{"compound": "PuCl3", "space_group": "P63/m", "system": "at 300 K", "method": "ML-r²SCAN+rVV10", "phonon thermal conductivity (κph) [W/m·K]": 2.0}
{"compound": "Ca5 Ge1 Te6", "space_group": "#12", "system": "at a temperature of 300 K", "method": "ML-r²SCAN+rVV10", "phonon thermal conductivity (κph) [W/m·K]": 2.5}
{"compound": "silver aluminum disulfide", "space_group": "#33", "system": "at a temperature of 300 K", "method": "ML-DFT (r2SCAN)", "phonon thermal conductivity (κph) [W/m·K]": 1.0}
{"compound": "Bi2MoO6", "space_group": "Pca21", "system": "at 300 K", "method": "ML-DFT (r2SCAN)", "phonon thermal conductivity (κph) [W/m·K]": 1.6}
{"compound": "Ag1 Hf1 O6 Te1", "space_group": "#15", "system": "at a temperature of 300 K", "method": "ML-DFT (r2SCAN)", "phonon thermal conductivity (κph) [W/m·K]": 5}
{"compound": "La3GaO6 (lanthanum gallium oxide)", "space_group": "#36", "system": "at a temperature of 300 K", "method": "ML-DFT (r2SCAN)", "phonon thermal conductivity (κph) [W/m·K]": 3.4}
{"compound": "Na2MnSnAs2 (sodium manganese tin arsenide)", "space_group": "#52", "system": "at a temperature of 300 K", "method": "ML-DFT (r2SCAN)", "phonon thermal conductivity (κph) [W/m·K]": 1.4}
{"compound": "BaAgScSe3 (barium silver scandium selenide)", "space_group": "#11", "system": "at a temperature of 300 K", "method": "ML-r²SCAN+rVV10", "phonon thermal conductivity (κph) [W/m·K]": 1.4}
{"compound": "BaRaAlF7 (barium radium aluminum fluoride)", "space_group": "#6", "system": "at a temperature of 300 K", "method": "ML-DFT (r2SCAN)", "phonon thermal conductivity (κph) [W/m·K]": 0.9}
{"compound": "gallium vanadate", "space_group": "#63", "system": "at a temperature of 300 K", "method": "ML-DFT (r2SCAN)", "phonon thermal conductivity (κph) [W/m·K]": 13}
{"compound": "Al1 O6 Pm1 Sb2", "space_group": "#15", "system": "at a temperature of 300 K", "method": "ML-DFT (r2SCAN)", "phonon thermal conductivity (κph) [W/m·K]": 2.5}
{"compound": "Nb2AlFeO8", "space_group": "P2/c", "system": "at 300 K", "method": "ML-DFT (r2SCAN)", "phonon thermal conductivity (κph) [W/m·K]": 6}